| Compound | Symmetry | Method | Result |
|---|---|---|---|
| Hf2As2S | C2/m | ML-r²SCAN+rVV10 | estimated bandgap energy 0.00 eV |
| CuIn3Sr2 | #156 | ML-r²SCAN+rVV10 | formation enthalpy -0.43 eV per atom |